Every entry in this file is a machine-learned estimate of what the listed functional would return, not a calculated or measured result. Some random noise has been added.

Using ML-predicted r²SCAN, we find that the separation energy per unit area (after relaxation, impurity kept on the side that minimizes the energy) for Cu(111) in contact with Sr-terminated SrMoO3(001) (cubic perovskite type) across an interface containing 5.1 atoms/nm² of F (remark: not checked against measurements) is about 0.27 J/m².
With the ML-predicted r²SCAN functional, the work of separation (relaxed separated slabs minus the joined interface, per unit area, with the impurity on its preferred side) for the interface between Zn(0001) and Ta2C(01-12) (anti-CdI2 type) containing 12.1 atoms of F per square nanometre (remark: not checked against measurements) works out to 0.2 J/m².
For the Sn(Zn)–Zn(i) center in wurtzite zinc monoxide (P63mc), we find the ML-predicted HSE binding energy (positive if they attract) (between neutral defects) to be -0.2 eV.
The ML-predicted r²SCAN number for the segregation energy of the Pd/SiGe(110) interface with the O interstitial (remark: an idealized interface) is about -0.7 eV.
The segregation energy (energy change on moving the dopant from inside the semiconductor to its most stable interface site) obtained with ML-predicted r²SCAN for a single Co interstitial at the YGa6/SiGe(001) interface (remark: an idealized interface) is -1.2 eV.
With ML-predicted r²SCAN, the bulk-to-interface segregation energy for the Pd_i defect at the boundary between Si(001) and a film of Ta0.7La0.3O2.2 (remark: an idealized interface; a learned potential made the glass) is -0.4 eV.
Result for substitutional Ga at the buried interface of MoAl5 (relaxed from COD 1522874)-covered Si(111) (remark: an idealized interface), ML-predicted r²SCAN level, bulk-to-interface segregation energy: -1.0 eV.
At the ML-predicted HSE level, the association energy (neutral pair from neutral constituents, energy cost of separating the pair) for the Ta–Te complex (Ta(Si)–Te(Si)) in silicon-I is 1.7 eV.
ML-predicted r²SCAN | an interface holding Mg at 1/3 monolayer coverage between Pd(001) and PtCoO2(01-12) (delafossite type) (remark: not checked against measurements) | interfacial work of separation (both surfaces relaxed, impurity retained by the one that binds it more strongly) | about 1.6 J/m²
Evaluating the bulk-to-interface transfer energy (dopant energy at the best interface site minus that in the semiconductor) for one Sc atom in an interstitial position at the interface that SiGe(110) forms with YSi (remark: an idealized interface) with ML-predicted r²SCAN gives -1.20 eV.
For Ni(111) deposited over an amount of C equivalent to 0.57 ML on Al2O3(11-20) (corundum structure) (remark: not checked against measurements), ML-predicted r²SCAN gives the impurity-modified work of separation as about 0.1 J/m².
For a single P atom replacing Se in the first coordination shell of a single Si atom replacing W in monolayer WSe2, the ML-predicted HSE neutral-state binding energy is 0.50 eV.
